Machine-learning estimates, not calculations

surrogate HSE06 predicts that Ag on Ga's site next to Sn on Ga's site in monoclinic Ga2O3 has a binding energy (positive if they attract) (Fermi level at mid-gap) of 0.85 eV.

ML-estimated HSE06 predicts that substitutional Al on the Si sublattice next to interstitial N in c-Si has an energy released by the reaction Al_Si(-1) + N_i(+1) → Al_Si–N_i(0) of 1.15 eV.

ML-estimated HSE06 predicts that Sr on Ga's site next to interstitial Fe in wurtzite GaN in P63mc has a reaction energy gain for Sr_Ga(-1) + Fe_i(+2) → Sr_Ga–Fe_i(+1) of 1.44 eV.

ML-HSE06 gives the P_Si-Mn_i complex in 4H-SiC a binding energy with the Fermi level at the conduction band's bottom of 0.74 eV.